Properties predicted by machine learning for known or invented materials (not first-principles results)

As2MnO7Rb (P-1, No. 2) was studied in ML-r2SCAN+U, where its m_e* equals 2.9 m₀.
C12H11ClN4O2 (P-1, No. 2) was studied in ML-r2SCAN+rVV10, where its m_e* equals 7.5 m₀.